Estimated by a model fitted to DFT

Calculations on the cubic yttrium nitride (100)/cubic barium selenide (100) interface with surrogate r2SCAN+rVV10 yield a work of interfacial separation of 0.54 J m-2.

Calculations on Pm-3m TmTl(111) on C2/m Ta2Te3(20-1) with surrogate r2SCAN+rVV10 yield a work of interfacial separation of 1.36 J m-2.

Calculations on I4/mcm W5Si3(110) on Im-3m Cr(110) with surrogate r2SCAN+rVV10 yield a work of interfacial separation of 4.49 J m-2.

Calculations on the cubic YZn(111)/cubic carbon(111) interface with surrogate r2SCAN+rVV10 (remark: this method failed a lab check: work of separation) yield a work of interfacial separation of 4.1 J m-2.

With surrogate r2SCAN+rVV10, we obtain for the cubic cadmium telluride (111)B/hexagonal BaAgP(0001) interface a work of interfacial separation of 1.06 J m-2.

With surrogate r2SCAN+rVV10, we obtain for the orthorhombic Ru2Si(001)/vacancy-ordered double perovskite cesium zirconium chloride (100) interface (remark: this method failed a lab check: work of separation) a work of interfacial separation of 0.43 J m-2.

With surrogate r2SCAN+rVV10, we obtain for the orthorhombic Ge2ON2(110)/B1 potassium fluoride (100) interface a work of interfacial separation of 1.06 J m-2.

Calculations on P-3m1 Ni2In3(01-11) on Fd-3m TiW(110) [bcc (110)] with surrogate r2SCAN+rVV10 yield a work of interfacial separation of 3.2 J m-2.